Estimated by a model fitted to DFT

Crystal, Case, Theory, Remark, Transition level above valence band (0/-1) [eV]
β-Ga2O3, K at a site normally held by Ga paired with the Si_Ga substitutional defect at nearest-neighbour distance, ML-estimated HSE06, shallow levels aren't counted, 1.32